* C8 Ca1 Mg15 (F-43m, No. 216): ML-GW (G₀W₀@r2SCAN) estimated energy gap 1.5 eV
* Al (110)/CuScS2 (11-20) interface: ML-r2SCAN+rVV10 with HSE06 band edges (remark: this method failed a lab check) Schottky barrier Φn 0.6 eV
* Al9 Pd2 Sc3(001) surface (Immm, No. 71): ML-r²SCAN work function φ 3.9 eV
* Td-MoTe2/monolayer Bi2Te3: ML-r2SCAN+rVV10 with HSE06 band edges (remark: this method failed a lab check) Schottky barrier Φn -0.2 eV
* amorphous Si58Al38B4 oxide: ML-r2SCAN+rVV10 (remark: a learned potential made the glass) Young's modulus (Y) 79 GPa
* GaSi3 on top of a-SiO2: ML-r²SCAN (remark: a learned potential made the glass) unrelaxed W_sep 0.7 J m-2
* Ag1 Br6 Mg2 Na1 (R3, No. 146): ML-r2SCAN+U enthalpy of formation -1.5 eV/atom
* amorphous Sb39Si3Se54S4: an ML model of a learned potential dens. 5.0 g/cm3